These calculated values have been blurred a little, so none is exact

m-hafnium dioxide, pair made of substitutional Nb on the Hf site and substitutional Lu on the Hf site
functional: approximate HSE06
binding energy of the complex for Lu$_\text{Hf}$ (q = 0) + Nb$_\text{Hf}$ (q = +1) → (Lu$_\text{Hf}$–Nb$_\text{Hf}$) (q = +1) (positive if bound): 0.12 eV